Formula, Space group, System, Theory, Remark, Result
Ca2SmTaO6, P21, -, ML-r²SCAN, -, mean electron mass 1.96 m_e
barium silver antimonide (Ba2AgSb), Fm-3m, "oxygen atom occupying an antimony lattice site, growth conditions giving the lowest defect formation energy", ML-r²SCAN+rVV10 with HSE06 band edges, further charges may be stable, formation energy with Fermi level in mid gap 2.36 eV
ordered Ba0.75Sr0.25CoO3, Pmm2, (100)-oriented surface, ML-RPBE, -, adsorption energy of H by RPBE -1.64 eV
Al7Ag7SO15, Pc, -, ML-HSE, -, predicted band gap 1.13 eV
ordered Mg0.25Cd0.75Se, P-4m2, chromium atom occupying a magnesium lattice site, ML-HSE, further charges may be stable, transition level above valence band (+1/0) 0.59 eV
CaScO2, R-3m, (01-12) surface, ML-r²SCAN+rVV10, -, work function 3.12 eV
melt-quenched amorphous GaTe, -, -, ML-r²SCAN+D3, a learned potential made the glass, predicted gap without tail states 1.51 eV
potassium gold sulfide (KAu3S2), P-3m1, -, ML-r²SCAN+rVV10, -, hole mass 0.53 m_e
Na2CdBr2Cl2, Cmmm, -, ML-r²SCAN+rVV10, -, mean electron mass 0.43 m_e
"β-Al0.5In0.5GaO3/β-Al1.25In0.5Ga0.25O3 heterostructure, strained to β-Al0.25Ga1.75O3 (010)", -, -, an ML model of a dielectric-dependent hybrid+SOC, this method failed a lab check, hole barrier from the first layer into the second 0.36 eV
ordered Ti5Al0.5Ga0.5Sb2, I4mm, (102)-oriented surface, ML-GGA-PBEsol, -, work function 4.05 eV
CaLaAlGeS2, R-3m, (0001)-oriented surface, ML-r²SCAN+rVV10, -, ionization energy 4.67 eV
Mg3Si9B36C, R3m, "B and Si on each other's sites, charge: 0", ML-r²SCAN, -, energy to exchange two nearby atoms 1.46 eV
tin nitride (Sn3N4), R-3m, -, ML-GGA-PBEsol, -, shear modulus 81 GPa
GaPSe4, I222, "(031) surface, from the bulk band edges", ML-r²SCAN+rVV10, -, ionization energy 5.87 eV
Be2AsBr, I-42d, gallium atom occupying an arsenic lattice site, "an ML model of the study of a defect (r²SCAN+rVV10, against HSE06's band edges, with one trapped carrier's self-interaction removed)", further charges may be stable, "defect's formation energy in mid-gap, under the growth that favours it 2.46 eV"